amorphous HfO₂-Nb₂O₅-MgO-Al₂O₃ (16.3 mol% MgO, 10.5 mol% Nb₂O₅ and 5.8 mol% Al₂O₃, balance HfO₂) by ML-r²SCAN+rVV10 (remark: a learned potential made the glass) → gravimetric density 7.40 g/cm^3
silicon/Ti₀.₆Nb₀.₄O₂.₂ interface by ML-r²SCAN with hybrid band edges, after melting in r²SCAN (remark: this method failed a lab check) → CBO (barrier for electrons) 0.15 eV
Ge3N4 (P31c), V on Ge's site by ML-HSE06 hybrid DFT (remark: further charges may be stable) → acceptor ionization energy (-1/0) 2.89 eV
amorphous As51Te21S25Se3 by ML-r²SCAN with HSE06's shift (remark: a learned potential made the glass; this method failed a lab check) → predicted optical gap E_opt from Tauc extrapolation 1.07 eV